Estimated by a model fitted to DFT

At the estimated r²SCAN+rVV10 level, P4/mmm FePt(101) on P-3m1 SrMg2Sb2(10-11) (remark: this method failed a lab check: work of separation) shows a work of interfacial separation of 1.5 J/m². At the estimated r²SCAN+rVV10 level, WC(10-10) grown on Ti3Al(10-10) shows a work of interfacial separation of 5.2 J/m². At the estimated r²SCAN+rVV10 level, WC(10-10) grown on YGe(001) shows a work of interfacial separation of 2.7 J/m². At the estimated r²SCAN+rVV10 level, P-3m1 TiSe2(0001) on P-3m1 ZrS2(0001) (remark: this method failed a lab check: work of separation) shows a work of interfacial separation of 0.3 J/m². According to estimated r²SCAN+rVV10, TiW(100) [bcc (100)] grown on Mo3Ge(100) has a work of interfacial separation of 4.6 J/m². According to estimated r²SCAN+rVV10, NbAs(101) grown on PbTe(100) (remark: this method failed a lab check: work of separation) has a work of interfacial separation of 1.3 J/m². According to estimated r²SCAN+rVV10, PbF2(111) (fluorite structure) with a Pd(111) overlayer (remark: this method failed a lab check: a work of adhesion's change between two substrates) has a work of separation (WoS) of 0.9 J/m². According to estimated r²SCAN+rVV10, RhSi(110) grown on LaOF(100) (remark: this method failed a lab check: work of separation) has a work of interfacial separation of 1.1 J/m². At the estimated r²SCAN+rVV10 level, HfSi2(001) grown on cubic La(110) shows a work of interfacial separation of 2.6 J/m². According to estimated r²SCAN+rVV10, LiCl(110) (rock salt structure) with a La(111) overlayer (remark: this method failed a lab check: a work of adhesion's change between two substrates) has a work of separation (WoS) of 0.6 J/m². According to estimated r²SCAN+rVV10, ScB2(10-11) grown on Li3Sb(100) (remark: this method failed a lab check: work of separation) has a work of interfacial separation of 1.8 J/m². According to estimated r²SCAN+rVV10, Sb(0001) on NiGe(111) (MnP structure) (remark: this method has passed no lab check, and failed one on pairs that react) has a work of separation (WoS) of 0.9 J/m². According to estimated r²SCAN+rVV10, PtCoO2(01-12) grown on CuAlS2(110) (remark: this method failed a lab check: work of separation) has a work of interfacial separation of 1.1 J/m². At the estimated r²SCAN+rVV10 level, Li(110) grown on Ta5Si3(110) shows a work of interfacial separation of 2.3 J/m². According to estimated r²SCAN+rVV10, LiPd(0001) grown on KSmS2(10-14) (remark: this method failed a lab check: work of separation) has a work of interfacial separation of 1.2 J/m². According to estimated r²SCAN+rVV10, TiSi(001) (FeB structure) with a Li(110) overlayer (remark: this method has passed no lab check, and failed one on pairs that react) has a work of separation (WoS) of 1.9 J/m².